Estimates, from a fitted model

# ML-estimated band gap [eV]; ML-estimated linear thermal expansion coefficient [10⁻⁶/K]; ML-estimated θ_D [K]; ML-estimated electronic permittivity
CsAlS2 = 4.70 23 187 3.55
Ca2B4H2O9 = 6.83 14 541 2.75
Y₂SSnO₇ = 4.67 9 395 3.44
Cs₀.₁Rb₀.₉Br = 6.87 40 133 2.34
Ag₂P₂S₈W = 1.86 14 196 6.5
Nd₄Sn₃S₁₂ = 1.51 13 291 8.7
ZnO0.9F0.1 = 3.45 5.9 399 3.49
DyAgSrAs2 = 0.79 13 248 11.1
Bi₀.₉₃Sb₁.₀₇Te₂S = 0.29 16 177 27.5
Ti4Co2O9F2 = 2.25 9 546 4.57
DyAgO2 = 3.51 4.4 268 4.51
Cr(ON)2 = 2.04 15 368 4.20
Tb₁.₉₄Y₀.₀₆O₃ = 4.66 9 390 3.70
Hg₃Dy₂Hf₂Na₂S₁₁ = 2.03 12 207 6.2
Ge₁₅H₆O₂ = 1.23 15 250 9.0
HgYCsS₃ = 3.17 17 187 5.1